Surrogate-model predictions

Formula & Symmetry & Case & Method & Result \\
\hline
cubic diamond (carbon) & - & substitutional Ru dopant next to Mn at an interstitial site & ML-predicted HSE06 & binding energy (positive if they attract) (Ru_C(+2) + Mn_i(+1) → Ru_C–Mn_i(+3)) -0.4 eV \\
4H-silicon carbide & P6$_3$mc, hexagonal & substitutional O impurity at the C site next to a substitutional Sn impurity at the C site & ML-estimated HSE06 & binding energy (positive if they attract) (O_C(+2) + Sn_C(0) → O_C–Sn_C(+2)) 0.62 eV \\